At the ML-r2SCAN+rVV10 with HSE06 band edges level, a Fm-3m Au(111)/Pnma GeS(001) stack (remark: this method failed a lab check) shows an n-type Schottky barrier height of 1.16 eV.
At the ML-r2SCAN+rVV10 with HSE06 band edges level, a P4/mmm TiAl(101)/C2/c CNb2O6(100) stack (remark: this method failed a lab check) shows an n-type Schottky barrier height of 0.35 eV.
At the ML-r2SCAN+rVV10 with HSE06 band edges level, a Pm-3m TbZn(100)/Pm-3m TlBr(110) stack (remark: this method failed a lab check; 4f levels left out) shows an n-type Schottky barrier height of -0.14 eV.
At the ML-r2SCAN+rVV10 with HSE06 band edges level, P63/mmc AlTi4N3(0001) on R-3m RbErO2(0001) (remark: this method failed a lab check; 4f levels left out) shows an n-type Schottky barrier height of 4.47 eV.
According to ML-r2SCAN+rVV10 with HSE06 band edges, a P4/mmm NbRu(101)/R-3m KNdS2(10-14) stack (remark: this method failed a lab check; 4f levels left out) has an n-type Schottky barrier height of 0.45 eV.
At the ML-r2SCAN+rVV10 with HSE06 band edges level, Fm-3m NdSe(100) on P-3m1 BaMg2As2(0001) (remark: this method failed a lab check; 4f levels left out) shows an n-type Schottky barrier height of 0.16 eV.
According to ML-r2SCAN+rVV10 with HSE06 band edges, a Fm-3m Ag(100)/Pnma NdAlO3(001) stack (remark: this method failed a lab check; 4f levels left out) has an n-type Schottky barrier height of 2.49 eV.
At the ML-r2SCAN+rVV10 with HSE06 band edges level, Fm-3m Pd(111) on Pmc21 ScAlN2(010) [wurtzite (10-10)], fit 4 (remark: this method failed a lab check) shows an n-type Schottky barrier height of 2.72 eV.
According to ML-r2SCAN+rVV10 with HSE06 band edges, a Pnma Co2Si(100)/C2/m MnPS3(001) stack (remark: this method failed a lab check) has an n-type Schottky barrier height of 1.16 eV.
At the ML-r2SCAN+rVV10 with HSE06 band edges level, a P21/m Pt6Si5(001)/R-3m CdCN2(01-12) stack (remark: this method failed a lab check) shows an n-type Schottky barrier height of 1.80 eV.
According to ML-r2SCAN+rVV10 with HSE06 band edges, a Cmcm Hf3AlN(001)/R-3 CaSnO3(0001) stack (remark: this method failed a lab check) has an n-type Schottky barrier height of -0.24 eV.
At the ML-r2SCAN+rVV10 with HSE06 band edges level, a Pnma ZrPtGe(001)/C2/m GaTe(20-1) stack (remark: this method failed a lab check) shows an n-type Schottky barrier height of 0.73 eV.
According to ML-r2SCAN+rVV10 with HSE06 band edges, a Pm-3m MgAu(110)/Pm-3m LaAlO3(110) stack (remark: this method failed a lab check) has an n-type Schottky barrier height of 0.79 eV.
According to ML-r2SCAN+rVV10 with HSE06 band edges, a R-3m PtCoO2(0001)/Fd-3m Si(110) stack (remark: this method failed a lab check) has an n-type Schottky barrier height of 0.61 eV.
At the ML-r2SCAN+rVV10 with HSE06 band edges level, a Pm-3m Fe4N(111)/Ama2 Sr2GeSe4(010) stack, fit 2 (remark: this method failed a lab check) shows an n-type Schottky barrier height of 0.65 eV.
At the ML-r2SCAN+rVV10 with HSE06 band edges level, P63/mmc Ta2GaC(0001) on Pnma GdScO3(100) (remark: this method failed a lab check; 4f levels left out) shows an n-type Schottky barrier height of 1.86 eV.
At the ML-r2SCAN+rVV10 with HSE06 band edges level, a Fm-3m Ag(111)/Cm AlGa3N4(010) [wurtzite (11-20)] stack (remark: this method failed a lab check) shows an n-type Schottky barrier height of 1.55 eV.
According to ML-r2SCAN+rVV10 with HSE06 band edges, Pm-3m YbHg(110) on Pmn21 Te2SO7(010) (remark: this method failed a lab check) has an n-type Schottky barrier height of 1.74 eV.
At the ML-r2SCAN+rVV10 with HSE06 band edges level, a Pnma Ni3B(010)/P-3m1 Ge2Sb2Te5(0001) stack (remark: this method failed a lab check) shows an n-type Schottky barrier height of 0.10 eV.
At the ML-r2SCAN+rVV10 with HSE06 band edges level, an Im-3m Li(110)/Pna21 ZnSiN2(010) stack (remark: this method failed a lab check) shows an n-type Schottky barrier height of 2.17 eV.
At the ML-r2SCAN+rVV10 with HSE06 band edges level, a Fm-3m Ir(111)/P-3m1 BaMg2Bi2(0001) stack (remark: this method failed a lab check) shows an n-type Schottky barrier height of 0.23 eV.
According to ML-r2SCAN+rVV10 with HSE06 band edges, a P-3m1 PdTe2(0001)/Fm-3m SrS(100) stack (remark: this method failed a lab check) has an n-type Schottky barrier height of 2.42 eV.
At the ML-r2SCAN+rVV10 with HSE06 band edges level, a Pm-3m SrTl(110)/R-3m Ba3As2O8(0001) stack, fit 2 (remark: this method failed a lab check) shows an n-type Schottky barrier height of 0.72 eV.
At the ML-r2SCAN+rVV10 with HSE06 band edges level, a P6/mmm MgB2(0001)/R-3m Bi2Te3(0001) stack (remark: this method failed a lab check) shows an n-type Schottky barrier height of -0.66 eV.
At the ML-r2SCAN+rVV10 with HSE06 band edges level, a P-6m2 MoC(10-10)/I41/a HfGeO4(112) stack (remark: this method failed a lab check) shows an n-type Schottky barrier height of 2.64 eV.
According to ML-r2SCAN+rVV10 with HSE06 band edges, a P6/mmm ZrB2(10-11)/P42/mnm SnO2(100) stack (remark: this method failed a lab check) has an n-type Schottky barrier height of -0.40 eV.
According to ML-r2SCAN+rVV10 with HSE06 band edges, an I41md TaAs(101)/I41/amd ZrSiO4(110) stack (remark: this method failed a lab check) has an n-type Schottky barrier height of 1.68 eV.
According to ML-r2SCAN+rVV10 with HSE06 band edges, an Imm2 Cu2GeTe3(010)/P4/nmm SnO(001) stack (remark: this method failed a lab check) has an n-type Schottky barrier height of -0.07 eV.
According to ML-r2SCAN+rVV10 with HSE06 band edges, a R-3m HgIn(01-12)/R-3m CaCN2(01-12) stack (remark: this method failed a lab check) has an n-type Schottky barrier height of 2.61 eV.
According to ML-r2SCAN+rVV10 with HSE06 band edges, a Fm-3m CoSi2(111)/Fm-3m LiBr(100) stack, fit 2 (remark: this method failed a lab check) has an n-type Schottky barrier height of 3.84 eV.
At the ML-r2SCAN+rVV10 with HSE06 band edges level, a P63/mmc Ru(10-10)/I-42d CuPN2(101) stack (remark: this method failed a lab check) shows an n-type Schottky barrier height of 2.03 eV.
At the ML-r2SCAN+rVV10 with HSE06 band edges level, a P213 CoSi(111)/Cmcm InPO4(112) stack (remark: this method failed a lab check) shows an n-type Schottky barrier height of 1.25 eV.